Surrogate-model predictions for materials that may not exist (not first-principles results):

formula & functional & remark & change in threshold voltage [V] \\
\hline
amorphous SiO2/HfO2 with an oxide layer of 50% La and 50% Mo & ML-r²SCAN & a learned potential made the glass; this method failed a lab check; the HfO2 is largely crystalline & -0.44 \\
stack with a mixed oxide of beryllium (75%) and europium (25%) between amorphous SiO$_{2}$ and amorphous HfO$_{2}$ & ML-r²SCAN & a learned potential made the glass; this method failed a lab check; the HfO2 is largely crystalline & -0.06 \\
amorphous SiO2/HfO2 with an oxide layer of 75% Sc and 25% Zr & ML-r²SCAN & a learned potential made the glass; this method failed a lab check; the HfO2 is largely crystalline & -0.10 \\
amorphous SiO$_{2}$/HfO$_{2}$ with a mixed-oxide dipole layer (50% Ac, 50% Nb, 3.6×10¹⁴ cations/cm²) & ML-r²SCAN & a learned potential made the glass; this method failed a lab check; the HfO2 is largely crystalline & -0.39 \\
amorphous SiO2/HfO2 with an oxide layer of 50% In and 50% Mo & ML-r²SCAN & a learned potential made the glass; this method failed a lab check; the HfO2 is largely crystalline & -0.20 \\
amorphous SiO2/HfO2 with an oxide layer of 75% Pr and 25% V & ML-r²SCAN & a learned potential made the glass; this method failed a lab check; the HfO2 is largely crystalline & -0.46 \\
stack with a mixed oxide of boron (50%) and tellurium (50%) between amorphous SiO$_{2}$ and amorphous HfO$_{2}$ & ML-r²SCAN & a learned potential made the glass; this method failed a lab check; the HfO2 is largely crystalline & -0.74 \\
stack with a mixed oxide of calcium (50%) and lead (50%) between amorphous SiO$_{2}$ and amorphous HfO$_{2}$ & ML-r²SCAN & a learned potential made the glass; this method failed a lab check; the HfO2 is largely crystalline & -0.89 \\
amorphous SiO2/HfO2 with an oxide layer of 75% Ta and 25% Al & ML-r²SCAN & a learned potential made the glass; this method failed a lab check; the HfO2 is largely crystalline & -0.03 \\
amorphous SiO2/HfO2 with an oxide layer of 75% Ca and 25% Ba & ML-r²SCAN & a learned potential made the glass; this method failed a lab check; the HfO2 is largely crystalline & -1.05 \\
stack with a mixed oxide of yttrium (75%) and neodymium (25%) between amorphous SiO$_{2}$ and amorphous HfO$_{2}$ & ML-r²SCAN & a learned potential made the glass; this method failed a lab check; the HfO2 is largely crystalline & -0.45 \\
amorphous SiO2/HfO2 with an oxide layer of 50% Ac and 50% Rb & ML-r²SCAN & a learned potential made the glass; this method failed a lab check; the HfO2 is largely crystalline & -1.34 \\
amorphous SiO$_{2}$/HfO$_{2}$ with a mixed-oxide dipole layer (50% La, 50% Pm, 10.9×10¹⁴ cations/cm²) & ML-r²SCAN & a learned potential made the glass; this method failed a lab check; the HfO2 is largely crystalline & -0.61 \\
amorphous SiO2/HfO2 with an oxide layer of 50% Au and 50% Ta & ML-r²SCAN & a learned potential made the glass; this method failed a lab check; the HfO2 is largely crystalline & -0.64 \\
stack with a mixed oxide of boron (75%) and niobium (25%) between amorphous SiO$_{2}$ and amorphous HfO$_{2}$ & ML-r²SCAN & a learned potential made the glass; this method failed a lab check; the HfO2 is largely crystalline & -0.14 \\
stack with a mixed oxide of scandium (75%) and thorium (25%) between amorphous SiO$_{2}$ and amorphous HfO$_{2}$ & ML-r²SCAN & a learned potential made the glass; this method failed a lab check; the HfO2 is largely crystalline & -0.19 \\
stack with a mixed oxide of gallium (75%) and lanthanum (25%) between amorphous SiO$_{2}$ and amorphous HfO$_{2}$ & ML-r²SCAN & a learned potential made the glass; this method failed a lab check; the HfO2 is largely crystalline & -0.15 \\
stack with a mixed oxide of cesium (75%) and tungsten (25%) between amorphous SiO$_{2}$ and amorphous HfO$_{2}$ & ML-r²SCAN & a learned potential made the glass; this method failed a lab check; the HfO2 is largely crystalline & -1.72 \\
stack with a mixed oxide of scandium (75%) and phosphorus (25%) between amorphous SiO$_{2}$ and amorphous HfO$_{2}$ & ML-r²SCAN & a learned potential made the glass; this method failed a lab check; the HfO2 is largely crystalline & -0.20 \\
stack with a mixed oxide of tantalum (75%) and technetium (25%) between amorphous SiO$_{2}$ and amorphous HfO$_{2}$ & ML-r²SCAN & a learned potential made the glass; this method failed a lab check; the HfO2 is largely crystalline & -0.32 \\
stack with a mixed oxide of phosphorus (75%) and vanadium (25%) between amorphous SiO$_{2}$ and amorphous HfO$_{2}$ & ML-r²SCAN & a learned potential made the glass; this method failed a lab check; the HfO2 is largely crystalline & -0.46 \\
amorphous SiO2/HfO2 with an oxide layer of Ra & ML-r²SCAN & a learned potential made the glass; this method failed a lab check; the HfO2 is largely crystalline & -1.12 \\
stack with a mixed oxide of thulium (50%) and thorium (50%) between amorphous SiO$_{2}$ and amorphous HfO$_{2}$ & ML-r²SCAN & a learned potential made the glass; this method failed a lab check; the HfO2 is largely crystalline & -0.30 \\
stack with a mixed oxide of holmium (75%) and scandium (25%) between amorphous SiO$_{2}$ and amorphous HfO$_{2}$ & ML-r²SCAN & a learned potential made the glass; this method failed a lab check; the HfO2 is largely crystalline & -0.30 \\